Learned estimates of DFT results.

[ML-r2SCAN] CaSrPF (P4/nmm): zero point energy = 35 meV/atom
[ML-r2SCAN] CaAg2ZnPt8 (P-1): zero point energy = 22 meV/atom
[ML-r2SCAN] CaCdRu2O6 (C2): zero point energy = 62 meV/atom
[ML-r2SCAN] Zn2GaO2N (Cmc21): zero point energy = 65 meV/atom
[ML-r2SCAN] ErFeGe2 (Cmcm): zero point energy = 29 meV/atom
[ML-r2SCAN] Rb6Co2PbO9 (Pbam): zero point energy = 45 meV/atom
[ML-r2SCAN+rVV10] RbGdS2 (P63/mmc): zero point energy = 29 meV/atom
[ML-r2SCAN] CaTiN2 (P4/nmm): zero point energy = 69 meV/atom
[ML-r2SCAN] Cu2BeGeS4 (P2_1/c): zero point energy = 47 meV/atom
[ML-r2SCAN+rVV10] CsKSiSe3 (P-43m): zero point energy = 27 meV/atom
[ML-r2SCAN+U+rVV10] CsZnI3 (C2/c): zero point energy = 14 meV/atom
[ML-r2SCAN+rVV10] La4As3 (I-43d): zero point energy = 21 meV/atom
[ML-r2SCAN] BiF3 (R-3c): zero point energy = 34 meV/atom
[ML-r2SCAN] NdPN2 (C2/c): zero point energy = 69 meV/atom
[ML-r2SCAN] AgGaAl4Se8 (P-42m): zero point energy = 35 meV/atom
[ML-r2SCAN+rVV10] Ca3MgTe4 (P4/mmm): zero point energy = 23 meV/atom
[ML-r2SCAN] Sr6InAl(BO3)6 (R-3): zero point energy = 90 meV/atom
[ML-r2SCAN+rVV10] BaLaBeO3F (P-6m2): zero point energy = 61 meV/atom
[ML-r2SCAN] Ba4OsRh6O20 (Cmmm): zero point energy = 64 meV/atom
[ML-r2SCAN] CsBS3O11 (P21/c): zero point energy = 103 meV/atom
[ML-r2SCAN] Y3Er9In2SeS20 (P-1): zero point energy = 34 meV/atom
[ML-r2SCAN] Ba3Li6Si3Bi2O15 (Cc): zero point energy = 72 meV/atom
[ML-r2SCAN+rVV10] Sn3Hg2Br5Cl5 (Pnma): zero point energy = 19 meV/atom
[ML-r2SCAN] NaNbCu3AgTe5 (C2/m): zero point energy = 22 meV/atom
[ML-r2SCAN] Mn3B4 (Immm): zero point energy = 85 meV/atom
[ML-r2SCAN+rVV10] NaDyZnTe3 (Cmcm): zero point energy = 20 meV/atom
[ML-r2SCAN+rVV10] CsCuNpS3 (Cmcm): zero point energy = 31 meV/atom
[ML-r2SCAN] Na3GaTe3 (P21/c): zero point energy = 21 meV/atom
[ML-r2SCAN+U] Sr2GaNi3W2O12 (R3): zero point energy = 63 meV/atom
[ML-r2SCAN] Na2PbO3 (Cmc2_1): zero point energy = 51 meV/atom
[ML-r2SCAN+U] K3Ni(WO3)(PO4) (P21/m): zero point energy = 67 meV/atom
[ML-r2SCAN] W2N (P4_2/mnm): zero point energy = 53 meV/atom